| Formula | Symmetry | Case | Method | Remark | Result |
|---|---|---|---|---|---|
| Ga0.4375Al0.5625As/In0.1875Al0.0625Ga0.75As heterojunction, coherently strained to (110)-oriented GaAs | - | - | ML-HSE06 + spin-orbit coupling | this method failed a lab check | valence-band offset (Al0.5625Ga0.4375As minus In0.1875Al0.0625Ga0.75As) -0.39 eV |
| PdBi2/single-layer PtTe2 | - | - | ML-r2SCAN+rVV10 | - | ideal work of separation (unrelaxed) 0.46 J m⁻² |
| monolayer WSSe (Se side down) on Cu3Au(111) | - | - | ML-r2SCAN+rVV10 | - | ideal work of separation (unrelaxed) 0.65 J m⁻² |
| CuAlO2(01-12) [R-3m] covered by ScAlN2(010) [Pmc21] [wurtzite (10-10)] | - | - | ML-r2SCAN+rVV10 | this method failed a lab check | work of separation W_sep 1.38 J m⁻² |
| PtCu2S | Cmcm | (310) surface | ML-r²SCAN | - | electron work function 5.00 eV |
| Zr (zirconium) | P63/mmc | dilute-limit Te incorporation | ML-r²SCAN | - | heat of solution ΔH_sol from the pure element -1.09 eV |
| Zr(0001)/Ta-terminated Ta2B(001) (CuAl2 type) | - | - | ML-r2SCAN+rVV10 | this method failed a lab check | work of separation W_sep 4.10 J m⁻² |
| In0.125Ga0.875As0.375Sb0.625/InP0.5N0.5 on GaAs(001) | - | - | ML-HSE06 + spin-orbit coupling | this method failed a lab check | conduction-band offset (InP0.5N0.5 minus In0.125Ga0.875As0.375Sb0.625) -0.54 eV |
| BaZnCd4Hg2Te4S4 | P1 | - | ML-r2SCAN+rVV10 | - | enthalpy of formation -0.71 eV/atom |
| largely disordered LaSr/amorphous HfO2 stack | - | - | ML-r²SCAN | a learned potential made the glass | work of separation W_sep without relaxation 3.20 J m⁻² |
| K2Hg3Ge2Se8 | Aea2 | - | ML-r²SCAN | without LO-TO splitting | ω_max(Γ) 301 cm^-1 |
| CrTa2F12 | P-1 | - | ML-r2SCAN+U | - | electron effective mass m* 18.1 m₀ |
| Ba2Rh5Ge4 | Cmce | (311) surface | ML-r²SCAN | - | surface formation energy 1.10 J m⁻² |
| Sr2AcY3S6O2 | P-1 | (1-10) surface | ML-r2SCAN+rVV10 | - | VBM depth below vacuum 5.31 eV |
| Ba4Ir2O9 | P-3m1 | - | ML-r2SCAN+U | - | modulus of rigidity 44.7 GPa |
| TiP on Ge(111) | - | - | ML-r2SCAN with HSE06 band edges | this method failed a lab check | n-type Schottky barrier 0.52 eV |